Machine-learning estimates, not calculations

Fm-3m NdSe(100) on Fm-3m MgS(100) / ML-r²SCAN+rVV10 (remark: this method failed a lab check: work of separation) / work of interfacial separation 0.6 J/m^2
InPO₄(011) deposited on BaCO₃(101) / ML-r²SCAN+rVV10 / work of interfacial separation 1.25 J/m^2
Al(111) deposited on Bi₂MgO₆(101) / ML-r²SCAN+rVV10 (remark: this method failed a lab check: work of separation) / work of interfacial separation 8.43 J/m^2
NdMg₂(111) deposited on Ti₃O(0001) / ML-r²SCAN+rVV10 / work of interfacial separation 2.88 J/m^2
ThNi₂(0001) deposited on BiPO₄(0001) / ML-r²SCAN+rVV10 (remark: this method failed a lab check: work of separation) / work of interfacial separation 2.55 J/m^2
Mo₃Ga(100) deposited on rhombohedral Al₂O₃(01-12) / ML-r²SCAN+rVV10 (remark: this method failed a lab check: work of separation) / work of interfacial separation 1.96 J/m^2
TaN(11-20) [P-6m2] deposited on MgF₂(100) / ML-r²SCAN+rVV10 (remark: this method failed a lab check: work of separation) / work of interfacial separation 0.73 J/m^2
LaMg(110) deposited on tetragonal BaTiO₃(110) / ML-r²SCAN+rVV10 (remark: this method failed a lab check: work of separation) / work of interfacial separation 2.45 J/m^2
Nb₃Sn(100) deposited on SnO₂(110) / ML-r²SCAN+rVV10 (remark: this method failed a lab check: work of separation) / work of interfacial separation 2.55 J/m^2
CoSn₂(100) deposited on SrH₂(011) / ML-r²SCAN+rVV10 (remark: this method failed a lab check: work of separation) / work of interfacial separation 0.84 J/m^2
film of Mg(0001) on N-terminated Ti₃AlN(111) / ML-r²SCAN+rVV10 (remark: this method has passed no lab check, and failed one on pairs that react) / work of separation (WoS) 1.95 J/m^2
cubic CsPbBr₃(100) deposited on Mg₂Sn(111) / ML-r²SCAN+rVV10 / work of interfacial separation 0.68 J/m^2